Estimated by a model fitted to DFT

Crystal & Theory & Remark & Work of separation [J m⁻²] \\
\hline
L10 NbIr(110)/hexagonal zinc sulfide (10$\bar{1}$0) [4H polytype] interface & estimated r2SCAN+rVV10 & this method failed a lab check: work of separation & 1.98 \\
hexagonal Ta$_2$AlC(0001)/rhombohedral KLaTe$_2$(10$\bar{1}$4) interface & estimated r2SCAN+rVV10 & this method failed a lab check: work of separation & 1.41 \\
monoclinic niobium diarsenide (20$\bar{1}$)/cubic V$_3$Sn(110) interface & estimated r2SCAN+rVV10 & - & 3.94 \\
tetragonal niobium phosphide (101)/β′-TaRu(111) interface & estimated r2SCAN+rVV10 & - & 3.99 \\
sodium(110)/CrB-structured tantalum monoboride (101) & estimated r2SCAN+rVV10 & this method has passed no lab check, and failed one on pairs that react & 1.37 \\
matlockite-type lead fluorobromide (001)/monoclinic CuNbO$_3$(110) interface & estimated r2SCAN+rVV10 & - & 0.32 \\
Fm-3m ZrB12(110) on P63/mmc Ti2InN(0001) & estimated r2SCAN+rVV10 & - & 5.49 \\
tetragonal lutetium orthovanadate (100)/zircon-type zirconium silicate (100) interface & estimated r2SCAN+rVV10 & - & 2.06 \\
β′-NbRu(101)/monoclinic Pt$_6$Si$_5$(001) interface & estimated r2SCAN+rVV10 & - & 4.16 \\
trigonal calcium iodide (0001)/cubic lithium bromide (100) interface & estimated r2SCAN+rVV10 & - & 0.17 \\
bcc sodium(110)/rhombohedral aluminum carbide (0001) interface & estimated r2SCAN+rVV10 & this method failed a lab check: work of separation & 0.56 \\
P63/mmc PtSb(10-10) on Pm-3m SrMg(100) & estimated r2SCAN+rVV10 & - & 1.92 \\